Estimated by a model fitted to DFT

tetragonal BaTiO3(110) covered by CaTiO3(010) was studied in estimated r2SCAN+rVV10, where its work of interfacial separation equals 0.86 J m-2. Within estimated r2SCAN+rVV10, MoP2(010) covered by Cu(100) is found to have a work of interfacial separation of 2.27 J m-2. SiO2(001) (P41212) covered by AlAs(100) was studied in estimated r2SCAN+rVV10, where its work of interfacial separation equals 1.89 J m-2. TmTl(110) covered by CuAl(10-1) was studied in estimated r2SCAN+rVV10, where its work of interfacial separation equals 2.25 J m-2. Within estimated r2SCAN+rVV10, Nb(110) on a N-terminated δ-MoN-type MoN(11−20) substrate (remark: this method has passed no lab check, and failed one on pairs that react) is found to have a work of separation (WoS) of 3.98 J m-2. Within estimated r2SCAN+rVV10, R-3c Ti2O3(11-20) on Im-3m Na(110) is found to have a work of interfacial separation of 0.73 J m-2. ThTe(110) covered by Ti6Ge5(110) was studied in estimated r2SCAN+rVV10, where its work of interfacial separation equals 1.99 J m-2. Within estimated r2SCAN+rVV10, Li3PO4(100) covered by cubic GaN(110) is found to have a work of interfacial separation of 0.64 J m-2. CrB4(001) covered by Ta5Si3(110) was studied in estimated r2SCAN+rVV10, where its work of interfacial separation equals 4.59 J m-2. TaSe3(10-2) covered by Ni3Si(100) was studied in estimated r2SCAN+rVV10, where its work of interfacial separation equals 2.36 J m-2. Within estimated r2SCAN+rVV10, LuTaO4(010) covered by Zn(10-10) (remark: this method failed a lab check: work of separation) is found to have a work of interfacial separation of 0.39 J m-2. Sc(0001) on a SiC(10−10) (4H type) substrate was studied in estimated r2SCAN+rVV10 (remark: this method failed its lab check), where its work of separation (WoS) equals 4.12 J m-2. Within estimated r2SCAN+rVV10, CaSc2O4(001) covered by cubic ZrO2(111) is found to have a work of interfacial separation of 1.86 J m-2. Within estimated r2SCAN+rVV10, Al(001) on a FeSi-type CoSi(001) substrate (remark: this method has passed no lab check, and failed one on pairs that react) is found to have a work of separation (WoS) of 2.84 J m-2. NdOBr(001) covered by Rh2P(110) was studied in estimated r2SCAN+rVV10 (remark: this method failed a lab check: work of separation), where its work of interfacial separation equals 0.41 J m-2. Within estimated r2SCAN+rVV10, InBO3(10-14) covered by Hf(10-11) (remark: this method failed a lab check: work of separation) is found to have a work of interfacial separation of 3.22 J m-2. Within estimated r2SCAN+rVV10, tetragonal GeO2(100) covered by InVO4(010) is found to have a work of interfacial separation of 0.77 J m-2. ThP(100) covered by NiAl(110) was studied in estimated r2SCAN+rVV10, where its work of interfacial separation equals 1.99 J m-2. Within estimated r2SCAN+rVV10, LuRh2(111) covered by Tl(0001) is found to have a work of interfacial separation of 2.28 J m-2. Within estimated r2SCAN+rVV10, I41/amd Sn(110) on P6222 TaGe2(0001) is found to have a work of interfacial separation of 1.97 J m-2. Within estimated r2SCAN+rVV10, NbC(100) covered by Re(0001) is found to have a work of interfacial separation of 3.68 J m-2. MoSe2(0001) covered by SrAg5(0001) was studied in estimated r2SCAN+rVV10 (remark: this method failed a lab check: work of separation), where its work of interfacial separation equals 0.87 J m-2. YSi(111) covered by Pt2Si(101) was studied in estimated r2SCAN+rVV10, where its work of interfacial separation equals 2.93 J m-2. Ti(0001) covered by Ag2F(01-11) was studied in estimated r2SCAN+rVV10, where its work of interfacial separation equals 4 J m-2.